compound  space group  case  method  remark  result
gallium arsenide/SiGe (Ge content 12.5%) heterojunction, coherently strained to (001)-oriented Si0.5Ge0.5  -  -  ML-HSE06+SOC  this method failed a lab check  hole barrier from the first layer into the second 0.21 eV
CaMn2As2  I41/a, No. 88  -  ML-r2SCAN meta-GGA  -  electron effective mass 1.28 m_e
Zn2Ga2O5  R3m, No. 160  at 300 kelvin  ML-r2SCAN meta-GGA  -  isotopically pure lattice thermal conductivity 10.5 W/(m K)
Ba3Ac2Cu2PtO10  C2/m, No. 12  neutral barium vacancy (VBa), Ba-rich limit  ML-r2SCAN meta-GGA  -  formation energy 7.09 eV
La0.5Bi0.5YO3/lanthanum indate heterojunction, coherently strained to (001)-oriented LaScO3  -  -  an ML model of a dielectric-dependent hybrid+SOC  this method failed a lab check  electron barrier from the first layer into the second 0.12 eV
CoPd3  P4/mmm, No. 123  -  ML-r2SCAN meta-GGA  -  plasma frequency 6.47 eV
Cr(110) on Si-ended La2SiO5(010) (X1 oxyorthosilicate structure)  -  -  ML-r2SCAN+rVV10  this method failed a lab check  work of separation 1.39 J/m²
In2Ge3Se7S  R-3  -  ML-r2SCAN and r2SCAN+rVV10  -  static dielectric constant 12.2
interface between largely disordered lutetium and amorphous alumina  -  -  ML-r2SCAN meta-GGA  a learned potential made the glass  unrelaxed work of separation 4.92 J/m²
Ta3B2(100) on top of silver aluminum selenide (101)  -  -  ML-r2SCAN+rVV10 with HSE06 band edges  this method failed a lab check  electron barrier 0.73 eV
BaS2  C2/c, No. 15  nitrogen substituting for sulfur (NS), under the most favorable growth conditions for the defect  ML-r2SCAN+rVV10 with HSE06 band edges  further charges may be stable  formation energy with Fermi level in mid gap 3.82 eV
amorphous Bi56Al27Te17 oxide  -  -  ML-r2SCAN with HSE06's shift  a learned potential made the glass; this method failed a lab check  predicted Tauc gap 3.51 eV
Cu2Ge2Te3S  C2, No. 5  arsenic substituting for germanium (AsGe)  ML-r2SCAN+rVV10 with HSE06 band edges  further charges may be stable  transition level above valence band (+1/0) 0.31 eV
Al3Nb4  C2/m, No. 12  (311) surface  ML-RPBE  -  surface energy 1.77 J/m2
amorphous Al53B22Hf15Ta10 oxide  -  -  ML-r2SCAN+rVV10  a learned potential made the glass  formation energy -3.13 eV/atom
In0.1875Ga0.8125As0.625P0.375/In0.5Al0.5P on GaAs(001)  -  -  ML-HSE06+SOC  this method failed a lab check  hole barrier from the first layer into the second 0.63 eV